Surrogate-model predictions for materials that may not exist

| Crystal | Symmetry | System | Theory | Remark | Result |
|---|---|---|---|---|---|
| amorphous N74Si26 oxide | - | - | ML-r2SCAN with HSE06's shift | a learned potential made the glass; this method failed a lab check | estimated Tauc gap energy ET 4.57 eV |
| Lu(OH)2F | P21/m | at 300 K | ML-r2SCAN+rVV10 | - | lattice thermal conductivity κl in the absence of isotopic disorder 6.4 W/mK |
| LiBa24Sb6Be29 | P1 | - | ML-HSEsol | - | ΔEf -0.13 eV atom⁻¹ |
| In0.125Ga0.875As0.125P0.875/In0.8125Al0.1875P heterostructure, (110) orientation, at the in-plane lattice constant of InAs | - | - | ML-HSE06 + spin-orbit coupling | this method failed a lab check | valence-band offset (In0.125Ga0.875As0.125P0.875 minus In0.8125Al0.1875P) 0.40 eV |
| TlOH·4H2O | P212121 | - | ML-DFT-HSE06 | - | estimated band-gap energy 5.20 eV |
| InAs0.625P0.375/Hg0.25Mg0.75Se heterostructure, (001) orientation, at the in-plane lattice constant of InP | - | - | ML-HSE06 + spin-orbit coupling | this method failed a lab check | conduction-band offset (Hg0.25Mg0.75Se minus InAs0.625P0.375) 0.38 eV |
| a-Sc0.9Ga0.1O1.5/GaN | - | - | ML-r2SCAN with hybrid band edges | a learned potential made the glass; this method failed a lab check | conduction band offset (Sc0.9Ga0.1O1.5 relative to GaN) 1.68 eV |
| glassy As0.09Sb0.74Te0.17 | - | - | ML-r2SCAN+rVV10 | a learned potential made the glass | elastic modulus (E) 28.6 GPa |